Within ML-r²SCAN+rVV10, P2Te3 (C2/m) is found to have a mean lattice thermal conductivity with one isotope of each element at 300 K by the Boltzmann equation in r2SCAN of 1.5 W/(m K).

Within ML-r²SCAN, Ca15Zn8Pt2O27 (R3, no. 146) is found to have a mean lattice thermal conductivity with one isotope of each element at 300 K by the Boltzmann equation in r2SCAN of 2.0 W/(m K).

TlDyS2 (R-3m) was studied in ML-r²SCAN, where its mean lattice thermal conductivity with one isotope of each element at 300 K by the Boltzmann equation in r2SCAN equals 1.8 W/(m K).

CuTlSiS4 (I-4, no. 82) was studied in ML-r²SCAN+rVV10, where its mean lattice thermal conductivity with one isotope of each element at 300 K by the Boltzmann equation in r2SCAN equals 3.1 W/(m K).

LaCuO2 (R-3m, no. 166) (temperature: 300) was studied in ML-r²SCAN, where its mean lattice thermal conductivity with one isotope of each element at 300 K by the Boltzmann equation in r2SCAN equals 14 W/(m K).

Mg3NbPbF12 (P2_1/c, no. 14) (absolute temperature 300 K) was studied in ML-r²SCAN, where its isotopically pure lattice thermal conductivity equals 1.5 W/(m K).

Fe3TaS4 (P-43m, no. 215) (absolute temperature 300 K) was studied in ML-r²SCAN, where its isotopically pure lattice thermal conductivity equals 4 W/(m K).

Within ML-r²SCAN+U, Ra3Mo2O9 (Cm, no. 8) (absolute temperature 300 K) is found to have an isotopically pure lattice thermal conductivity of 1.0 W/(m K).

Tm3LaO6 (Pm, no. 6) was studied in ML-r²SCAN, where its mean lattice thermal conductivity with one isotope of each element at 300 K by the Boltzmann equation in r2SCAN equals 4 W/(m K).

GeNb2Mo4S12 (Pnnm) (at 300 K) was studied in ML-r²SCAN+rVV10, where its isotopically pure lattice thermal conductivity equals 12 W/(m K).

ScInHgSO3 (P2_1/m, no. 11) (absolute temperature 300 K) was studied in ML-r²SCAN+rVV10, where its isotopically pure lattice thermal conductivity equals 4 W/(m K).

MgCdGe2P4 (I-4, no. 82) was studied in ML-r²SCAN, where its mean lattice thermal conductivity with one isotope of each element at 300 K by the Boltzmann equation in r2SCAN equals 15 W/(m K).

Within ML-r²SCAN, LiEu2(CN2)I3 (Fd-3m) (at 300 K) is found to have an isotopically pure lattice thermal conductivity of 0.8 W/(m K).

Si2B11As (Cm, no. 8) (temperature: 300) was studied in ML-r²SCAN+rVV10, where its mean lattice thermal conductivity with one isotope of each element at 300 K by the Boltzmann equation in r2SCAN equals 104 W/(m K).

Zr2PON (P-1, no. 2) (absolute temperature 300 K) was studied in ML-r²SCAN, where its isotopically pure lattice thermal conductivity equals 10 W/(m K).

Within ML-r²SCAN+rVV10, ordered Cd0.5Zn0.5S (R3, no. 146) (absolute temperature 300 K) is found to have an isotopically pure lattice thermal conductivity of 8 W/(m K).